Values estimated by a neural network for materials that may not exist

Task: estimate the ML model of the study of adsorption in HSE06+D4 (starting from r2SCAN's structures) result for a (101)-oriented AlScGe surface [Pnma].
Answer: energy of adsorption of CO from the D4-corrected HSE06 hybrid functional -1.52 eV

Q: What does an ML model of the study of adsorption in HSE06 (starting from r2SCAN's structures) give for a (110)-oriented Mo2MnO4 surface [Ima2]?
A: The ΔE_ads(NH3) at the HSE06 level is -1.32 eV.